InGaAs (In content 37.5%)/Al0.6875Ga0.3125As0.4375Sb0.5625 heterojunction on In0.375Al0.625As(110) by ML-HSE06+SOC (remark: this method failed a lab check) => valence band offset E_v(In0.375Ga0.625As) − E_v(Al0.6875Ga0.3125As0.4375Sb0.5625) -0.22 eV
In0.5625Al0.1875Ga0.25As/In0.75Ga0.25As0.0625P0.9375 on GaSb(001) by ML-HSE06+SOC (remark: this method failed a lab check) => valence band offset E_v(In0.5625Al0.1875Ga0.25As) − E_v(In0.75Ga0.25As0.0625P0.9375) 0.14 eV
GaP/InP heterojunction on GaAs(001) by ML-HSE06+SOC (remark: this method failed a lab check) => valence band offset E_v(GaP) − E_v(InP) 0.00 eV
GaAsP (P content 37.5%)/InAsP (P content 25%) heterojunction on ZnSe(001) by ML-HSE06+SOC (remark: this method failed a lab check) => valence band offset E_v(GaAs0.625P0.375) − E_v(InAs0.75P0.25) -0.33 eV
GaAs0.8125P0.1875/Al0.5625Ga0.4375As on In0.3125Ga0.6875As(001) by ML-HSE06+SOC (remark: this method failed a lab check) => valence band offset E_v(GaAs0.8125P0.1875) − E_v(Al0.5625Ga0.4375As) 0.30 eV
Ge0.875Sn0.125/In0.375Ga0.625P on InP(001) by ML-HSE06+SOC (remark: this method failed a lab check) => valence band offset E_v(Ge0.875Sn0.125) − E_v(In0.375Ga0.625P) 0.81 eV
AlSb/CdSe0.75Te0.25 on GaAs0.3125Sb0.6875(110) by ML-HSE06+SOC (remark: this method failed a lab check) => valence band offset E_v(AlSb) − E_v(CdSe0.75Te0.25) 0.90 eV
AlAsP (P content 62.5%)/InGaP (In content 37.5%) heterojunction on InP(001) by ML-HSE06+SOC (remark: this method failed a lab check) => valence band offset E_v(AlAs0.375P0.625) − E_v(In0.375Ga0.625P) -0.29 eV
CdSTe (Te content 43.75%)/AlGaSb (Al content 50%) heterojunction on GaSb(110) by ML-HSE06+SOC (remark: this method failed a lab check) => valence band offset E_v(CdS0.5625Te0.4375) − E_v(Al0.5Ga0.5Sb) -1.06 eV
MgS0.4375Se0.5625/Al0.875Ga0.125As0.8125P0.1875 on AlAs0.375P0.625(001) by ML-HSE06+SOC (remark: this method failed a lab check) => valence band offset E_v(MgS0.4375Se0.5625) − E_v(Al0.875Ga0.125As0.8125P0.1875) -1.58 eV
GaAsSb (Sb content 50%)/Al0.3125Ga0.6875As0.75Sb0.25 heterojunction on In0.5625Al0.4375As(001) by ML-HSE06+SOC (remark: this method failed a lab check) => valence band offset E_v(GaAs0.5Sb0.5) − E_v(Al0.3125Ga0.6875As0.75Sb0.25) 0.22 eV
InAlAs (In content 93.75%)/Al0.25Ga0.75As0.3125Sb0.6875 heterojunction on In0.75Al0.25As(001) by ML-HSE06+SOC (remark: this method failed a lab check) => valence band offset E_v(In0.9375Al0.0625As) − E_v(Al0.25Ga0.75As0.3125Sb0.6875) -0.36 eV
In0.75Ga0.25As0.5625P0.4375/In0.9375Ga0.0625As on InAs(001) by ML-HSE06+SOC (remark: this method failed a lab check) => valence band offset E_v(In0.75Ga0.25As0.5625P0.4375) − E_v(In0.9375Ga0.0625As) -0.01 eV
Mg0.125Cd0.1875Zn0.6875O/In0.25Al0.4375Ga0.3125N heterojunction on GaN(0001) by ML-HSE06+SOC (remark: this method failed a lab check) => valence band offset E_v(Mg0.125Cd0.1875Zn0.6875O) − E_v(In0.25Al0.4375Ga0.3125N) 0.09 eV
CdZnO (Cd content 25%)/AlN heterojunction on GaN(10−10) by ML-HSE06+SOC (remark: this method failed a lab check) => valence band offset E_v(Cd0.25Zn0.75O) − E_v(AlN) 0.76 eV
GaAs/AlGaAs (Al content 43.75%) heterojunction on In0.5Ga0.5As(110) by ML-HSE06+SOC (remark: this method failed a lab check) => valence band offset E_v(GaAs) − E_v(Al0.4375Ga0.5625As) 0.24 eV
In0.1875Al0.1875Ga0.625Sb/AlAsSb (Sb content 75%) heterojunction on GaSb(001) by ML-HSE06+SOC (remark: this method failed a lab check) => valence band offset E_v(In0.1875Al0.1875Ga0.625Sb) − E_v(AlAs0.25Sb0.75) 0.52 eV
In0.75Ga0.25As0.5Sb0.5/In0.6875Ga0.3125As0.125Sb0.875 on In0.9375Al0.0625P(001) by ML-HSE06+SOC (remark: this method failed a lab check) => valence band offset E_v(In0.75Ga0.25As0.5Sb0.5) − E_v(In0.6875Ga0.3125As0.125Sb0.875) -0.35 eV
Si/AlGaAs (Al content 50%) heterojunction on GaAs(110) by ML-HSE06+SOC (remark: this method failed a lab check) => valence band offset E_v(Si) − E_v(Al0.5Ga0.5As) 0.21 eV
In0.75Ga0.25As0.5Sb0.5/HgZnTe (Hg content 6.25%) heterojunction on GaSb(110) by ML-HSE06+SOC (remark: this method failed a lab check) => valence band offset E_v(In0.75Ga0.25As0.5Sb0.5) − E_v(Hg0.0625Zn0.9375Te) 0.51 eV
In0.8125Ga0.1875As0.6875P0.3125/InAlAs (In content 56.25%) heterojunction on InP(110) by ML-HSE06+SOC (remark: this method failed a lab check) => valence band offset E_v(In0.8125Ga0.1875As0.6875P0.3125) − E_v(In0.5625Al0.4375As) 0.15 eV
In0.8125Al0.1875P/Al0.3125Ga0.6875As0.1875P0.8125 on GaAs(110) by ML-HSE06+SOC (remark: this method failed a lab check) => valence band offset E_v(In0.8125Al0.1875P) − E_v(Al0.3125Ga0.6875As0.1875P0.8125) 0.03 eV
In0.6875Al0.0625Ga0.25As0.6875P0.3125/AlPSb (Sb content 62.5%) heterojunction on InP(001) by ML-HSE06+SOC (remark: this method failed a lab check) => valence band offset E_v(In0.6875Al0.0625Ga0.25As0.6875P0.3125) − E_v(AlP0.375Sb0.625) -0.17 eV
Hg0.4375Mg0.5625S0.4375Te0.5625/In0.0625Al0.1875Ga0.75Sb heterojunction on GaSb(001) by ML-HSE06+SOC (remark: this method failed a lab check) => valence band offset E_v(Hg0.4375Mg0.5625S0.4375Te0.5625) − E_v(In0.0625Al0.1875Ga0.75Sb) -1.02 eV